Estimates for ideal, clean interfaces

{"compound": "film of RuAl(110) on Nb₂O₅(100)", "method": "ML-r2SCAN+rVV10", "remark": "this method failed a lab check: a work of adhesion's change between two substrates", "interfacial work of separation [J m⁻²]": 1.5}
{"compound": "cubic LaRh₂(100)/tetragonal BaO₂(001) interface", "method": "ML-r2SCAN+rVV10", "remark": "this method failed a lab check: work of separation", "interfacial work of separation [J m⁻²]": 2.9}